## SrBiVO5(111) surface (space group Pbca)
ML-r2SCAN results
ionization energy: 6.2 eV